ML-RPBE predicts that the (001) surface of Cu2HgSnTe4 (I-42m) has a RPBE adsorption energy of N of 2.23 eV.

ML-r²SCAN+rVV10 with HSE06 band edges predicts that Ag(001) deposited on Ga2O3(0001) (corundum type) has an electron injection barrier of 1.72 eV.